Q: What does ML-r2SCAN meta-GGA give for Ca2Ga3Si3RuPt5 [Cmmm]?
A: The estimated band gap is 0.00 eV.